Surrogate-model predictions

[ML-predicted r2SCAN+rVV10] MgMoN2(10-10)/Ba5Nb4O15(0001) interface: work of separation = 1.33 J/m²
[ML-predicted r2SCAN+rVV10] Lu(10-11)/YOF(0001) interface (remark: this method failed a lab check: work of separation): work of separation = 1.18 J/m²
[ML-predicted r2SCAN+rVV10] NdZn(110)/Cs2PbCl6(110) interface (remark: this method failed a lab check: work of separation): work of separation = 1.89 J/m²
[ML-predicted r2SCAN+rVV10] P63/mmc Ti(10-10) on P3121 Te(10-10) (remark: this method failed a lab check: work of separation): work of separation = 3.06 J/m²
[ML-predicted r2SCAN+rVV10] W5Si3(101)/LiPb(01-12) interface: work of separation = 1.8 J/m²
[ML-predicted r2SCAN+rVV10] Pm-3m MgPd(110) on I-4 Ni3P(110): work of separation = 2.52 J/m²
[ML-predicted r2SCAN+rVV10] Pm-3m LaMg(110) on R-3m B6O(01-12) (remark: this method failed a lab check: work of separation): work of separation = 3.44 J/m²
[ML-predicted r2SCAN+rVV10] Pm-3m BaSnO3(100) on F-43m HfPdSn(100): work of separation = 2.25 J/m²
[ML-predicted r2SCAN+rVV10] Y(0001)/B-type pentoxide-structured Ta2O5(110) (remark: this method failed a lab check: a work of adhesion's change between two substrates): work of separation = 2.63 J/m²
[ML-predicted r2SCAN+rVV10] CaP(10-10)/Sr2Ta2O7(010) interface: work of separation = 1.19 J/m²
[ML-predicted r2SCAN+rVV10] Sc5Si3(0001)/Sb(0001) interface: work of separation = 1.82 J/m²
[ML-predicted r2SCAN+rVV10] Cr3C2(001)/W2C(010) interface: work of separation = 5.38 J/m²